Estimated by a model fitted to DFT

crystal  symmetry  case  functional  remark  (0/-2) defect level above the top of the valence band [eV]
monoclinic HfO₂  P2₁/c, #14  vacancy–Si defect pair (V_Hf–Si_O)  ML-HSE  shallow levels aren't counted  3.39